Machine-learning estimates, not calculations

surrogate HSE06 predicts that iron on the aluminum site paired with lithium on the aluminum site in wurtzite AlN (P63mc) (remark: shallow levels aren't counted) has a thermodynamic +1/0 level above the valence band of 0.5 eV.